These calculated values have been blurred a little, so none is exact

wurtzite AlN (P63mc), Li on Al's site next to Li on Al's site; approximate HSE06 (remark: Li_Al–Li_Al can rearrange into a lower defect); binding energy of the complex (> 0 is attractive) for (Li_Al-Li_Al) (q = -3) formed from Li_Al (q = -2) + Li_Al (q = -1): -0.49 eV